Machine-learning estimates, not calculations

When N on Ge's site next to interstitial Li in germanium is calculated with ML-predicted HSE06, the binding energy (positive if they attract) (between neutral defects) is 1.35 eV.

When the W_Al-N_i complex in wurtzite AlN is calculated with ML-predicted HSE06, the pair binding energy at total charge -3 is 1.94 eV.

When a C_i interstitial paired with an extra, interstitial Na atom in monoclinic ZrO2 (space group P21/c) is calculated with surrogate HSE06, the binding energy (positive if they attract) (Fermi level at the conduction band's bottom) is 0.67 eV.

When the Ga_Si substitutional defect with Cr at an interstitial site as its nearest neighbour in alpha-quartz SiO2 (space group P3221) is calculated with ML-predicted HSE06, the binding energy (attraction positive) for Ga_Si(-1) + Cr_i(+1) → Ga_Si–Cr_i(0) is 1.48 eV.

When a single Cl atom replacing Si immediately neighbouring one Al atom in place of a host Si atom in diamond cubic Si is calculated with ML-estimated HSE06, the binding energy for Al_Si(-1) + Cl_Si(+1) → Al_Si–Cl_Si(0) is 1.55 eV.

We ran ML-predicted HSE06 on interstitial C in the first coordination shell of Ga on the O sublattice in corundum (Al2O3) and found that its binding energy, neutral complex from neutral partners is 2.91 eV.

We ran surrogate HSE06 on the Sb-on-Ga substitution in the first coordination shell of Cl on the As sublattice in zinc-blende GaAs and found that its association energy for Cl_As(0) + Sb_Ga(+2) + e⁻ → Cl_As–Sb_Ga(+1) is 1 eV.

We ran surrogate HSE06 on the Sn_Si-H_i pair in 4H-SiC and found that its binding energy (positive if they attract) (between neutral defects) is 0.13 eV.

We ran ML-HSE06 on the 1NN complex of an interstitial Si atom with an extra O atom between lattice sites in β-Si3N4 (space group P63/m) and found that its stabilization energy of the pair in O_i(-2) + Si_i(-2) → O_i–Si_i(-4) is -0.68 eV.

We ran ML-predicted HSE06 on a nearest-neighbor pair of Li replacing a Hf atom and an Al atom occupying a Hf site in monoclinic HfO2 (space group P21/c) and found that its stabilization energy of the pair in Al_Hf(0) + Li_Hf(0) → Al_Hf–Li_Hf(0) is 1.38 eV.

We ran ML-predicted HSE06 on Ta on Zr's site next to Ti on Hf's site in Hf0.5Zr0.5O2 in hafnia's polar orthorhombic form, with Hf and Zr in alternate (001) planes and found that its complex binding energy, Ta_Zr(0) + Ti_Hf(-2) → Ta_Zr–Ti_Hf(-2) is 0.17 eV.

We ran ML-HSE06 hybrid DFT on Be on C's site next to vanadium (V, which isn't a vacancy) on C's site in C (space group Fd-3m) and found that its pairing energy (isolated defects minus complex) for neutral defects is 4.73 eV.

When C on Te's site next to interstitial F in sphalerite-type CdTe is calculated with estimated HSE06, the fixed-charge binding energy for C_Te(0) + F_i(+1) → C_Te–F_i(+1) is 1 eV.

When one Ta atom in place of a host Sn atom immediately neighbouring Fe on the Sn sublattice in α-SnO (space group P4/nmm) is calculated with surrogate HSE06, the binding energy (positive if they attract) (Fe_Sn(+1) + Ta_Sn(+1) → Fe_Sn–Ta_Sn(+2)) is -0.13 eV.

When interstitial Cl with Ni at an interstitial site as its nearest neighbour in β-Ga2O3 is calculated with ML-HSE06, the association energy for Cl_i(0) + Ni_i(+1) → Cl_i–Ni_i(+1) is 0.44 eV.

We ran ML-HSE06 on a complex of a single W atom replacing Ga and a single Te atom replacing P at nearest-neighbour separation in zinc-blende GaP (space group F-43m) and found that its binding energy (attraction positive) for Te_P(+1) + W_Ga(+1) → Te_P–W_Ga(+2) is -0.12 eV.